formula	space group	system	theory	remark	result
CaSeO$_{4}$·H$_{2}$O	C2/c	fluorine-on-oxygen substitution (F$_{O}$)	ML-HSE	further charges may be stable	acceptor ionization energy (0/−) 3.05 eV
interface between TiSi and N-terminated diamond(001)	-	-	ML-r²SCAN	-	interfacial energy 1.85 J/m2
Nd3PbN	Pm-3m	-	ML-r2SCAN+rVV10	-	compression modulus 84 GPa
BaF$_{2}$(111) on a BaSnO$_{3}$(100) substrate	-	-	ML-r2SCAN+rVV10 with HSE06 band edges	-	valence band lineup (BaF$_{2}$ measured from BaSnO$_{3}$) -2.63 eV
Ba(BF4)2	C2/m	Pr on Ba's site	ML-r2SCAN with HSE06 band edges	further charges may be stable; 4f levels left out	acceptor ionization energy (0/−) 9.05 eV
Ti$_{2}$NbAlC	P4/mmm	-	ML-r²SCAN	-	compression modulus 174 GPa
ordered K$_{2}$NaAlSi$_{0.25}$Ge$_{0.75}$S$_{5}$	P1	-	ML-r2SCANh	-	clamped-ion dielectric permittivity ε(∞) 3.52
Ni$_{2}$InSbN$_{4}$ (110) surface	Pmn2$_{1}$	-	ML-r²SCAN	-	γ$_{surf}$ 1.03 J/m2
66.7SiO$_{2}$-23.3La$_{2}$O$_{3}$-10Al$_{2}$O$_{3}$ glass (mol%)	-	-	ML-HSE	a learned potential made the glass	estimated gap with tail states 5.73 eV
BaCa4CeNb2CrN10	C2/c	-	ML-r²SCAN	-	CBM effective mass 11.7 mₑ
Al$_{2}$VBiO$_{6}$ (100) surface	Pna2$_{1}$	-	ML-r²SCAN	-	ionisation energy 4.41 eV
CaInZn$_{2}$	Pnma	-	ML-r²SCAN	-	estimated electronic band gap 0.00 eV
HfGeO$_{3}$ (001) surface	Pnma	-	ML-r²SCAN	-	ionisation energy 5.73 eV
InFe3BrO4F3	C2/c	-	ML-r²SCAN	-	hole effective mass m$_{h}$* 2.20 mₑ
amorphous Hf46N44Si10 oxide	-	-	ML-r2SCAN+rVV10	a learned potential made the glass	formation energy E$_{f}$ -2.70 eV per atom
Si0.34375Ge0.65625/Si0.75Ge0.25 on Si0.5Ge0.5(001)	-	-	ML-HSE06 + spin-orbit coupling	this method failed a lab check	conduction band lineup (Si$_{0.75}$Ge$_{0.25}$ measured from Si$_{0.34375}$Ge$_{0.65625}$) -0.34 eV